Surrogate-model predictions

We ran ML-r2SCAN+rVV10 on the NbPd₃ (001) [I4/mmm]/Os (101̄0) [P6₃/mmc] interface and found that its work of separation is 5.92 J/m². We ran ML-r2SCAN+rVV10 on the WN (0001) [P6̄m2]/Ta₅B₆ (010) [Cmmm] interface and found that its work of separation is 6.78 J/m². We ran ML-r2SCAN+rVV10 on P63/mmc Nb4AlC3(0001) on R-3c LaCuO3(01-12) and found that its work of separation is 7.12 J/m². When Pm-3m CoGa(110) on Fm-3m Au(100) is calculated with ML-r2SCAN+rVV10, the work of separation is 2.72 J/m². We ran ML-r2SCAN+rVV10 on the Hf₃Si₂ (100) [P4/mbm]/Mo₂C (101) [Pbcn] interface and found that its work of separation is 4.54 J/m². We ran ML-r2SCAN+rVV10 on the RbErO₂ (0001) [R3̄m]/ZnTe (110) [F4̄3m] interface and found that its work of separation is 0.22 J/m². We ran ML-r2SCAN+rVV10 on Fd-3m La2Zr2O7(110) on Fm-3m ThO2(111) and found that its work of separation is 0.86 J/m². We ran ML-r2SCAN+rVV10 on the Co₂B (101) [I4/mcm]/BaTiO₃ (100) [P4mm] interface (remark: this method failed a lab check: work of separation) and found that its work of separation is 1.81 J/m². When Cmmm Nb5B6(010) on Pmn21 Cu2ZnSiS4(110) is calculated with ML-r2SCAN+rVV10 (remark: this method failed a lab check: work of separation), the work of separation is 2.2 J/m². When Pm-3m CuAu3(111) on P63/mmc CuS(0001) is calculated with ML-r2SCAN+rVV10, the work of separation is 1.52 J/m². We ran ML-r2SCAN+rVV10 on the Pd₇Se₄ (110) [P2₁2₁2]/CuInS₂ (101) [I4̄2d] interface (remark: this method failed a lab check: work of separation) and found that its work of separation is 1.37 J/m². We ran ML-r2SCAN+rVV10 on the CuAl₂ (101) [I4/mcm]/HfGe₂ (001) [Cmcm] interface and found that its work of separation is 2 J/m².